Machine-learning estimates for possibly hypothetical materials (not first-principles results)

MgNi4Cd2Sn (space group P4/mmm, #123), neutral nickel vacancy, nickel-rich environment; ML-r²SCAN; formation energy 0.2 eV
LaSi3Ru2Pt (space group P2/m, #10); ML-r²SCAN; plasma frequency 3.7 eV
KNaPo (space group Pnma, #62); ML-r²SCAN+rVV10; electron effective mass 0.18 electron masses
Ccce AuSn4 (110)/F-43m CdS (110); ML-r²SCAN+rVV10 (remark: this method failed a lab check); work of separation 0.6 J/m²
Ca4Ti4Cr4Sb3As9O48 (space group P-1, #2); ML-HSE06; electronic permittivity 3.7
Sc5Al3C4 (312) surface (space group C2/m, #12); ML-r²SCAN; surface energy 1.5 J/m²
InAs/CdS0.625Se0.375 heterostructure on InP(110); ML-HSE06 + SOC (remark: this method failed a lab check); electron barrier from the first layer into the second 0.1 eV
GaP (110) with a LaPt5 overlayer; ML-r²SCAN with HSE06 band edges (remark: this method failed a lab check); electron barrier 1.3 eV